compound	symmetry	case	method	remark	result
AlAs0.9375P0.0625/In0.5625Al0.3125Ga0.125P on GaAs(001)	-	-	ML-HSE06 with spin–orbit coupling	this method failed a lab check	valence band offset of AlAs₀.₉₃₇₅P₀.₀₆₂₅ with respect to In₀.₅₆₂₅Al₀.₃₁₂₅Ga₀.₁₂₅P 0.05 eV
Ga₃PSe₃ (301)	C222₁	-	ML-r²SCAN+rVV10	-	γ_surf 0.69 J/m²
glassy Te₆₁Si₁₇Sb₁₅Se₇	-	-	an ML model of a learned potential	-	density ρ 4.94 g/cm³
CeAlSi8O19	I-42m	(101) surface	ML-r2SCAN meta-GGA	-	γ_surf 1.22 J/m²
Cmc2₁ SrBi₂Ta₂O₉(100) on a Fm3̄m Cu(100) substrate	-	-	ML-r²SCAN+rVV10	this method failed a lab check	work of separation per unit area 1.59 J/m²
P31c Si₃N₄(101̄0) on a P4₂/mnm SnO₂(100) substrate	-	-	ML-r²SCAN+rVV10	this method failed a lab check	work of separation per unit area 2.60 J/m²
Pnnm NiSb2(101) on R-3c TeO3(0001)	-	-	ML-r²SCAN+rVV10 with HSE06 band edges	this method failed a lab check	φ_Bn -0.15 eV
RbBaP	P4/nmm	tin substitutional on phosphorus	ML-HSE06 hybrid DFT	further charges may be stable	acceptor ionization energy (0/-) 1.00 eV
AlNiAs (001)	P4/nmm	-	ML-r2SCAN meta-GGA	-	γ_surf 0.54 J/m²
glassy MgO-Al₂O₃-SiO₂-Sc₂O₃ (molar ratio 58.4:18.6:17.4:5.6)	-	-	an ML model of a learned potential	-	density ρ 2.93 g/cm³
ML BiOCl contacted by Au(100)	-	-	ML-r²SCAN+rVV10 with HSE06 band edges	this method failed a lab check	φ_Bn 0.00 eV
Fm3̄m Al(111) on top of I4̄2m Zr₃GeO₈(001)	-	-	ML-r²SCAN+rVV10 with HSE06 band edges	this method failed a lab check	φ_Bn 1.07 eV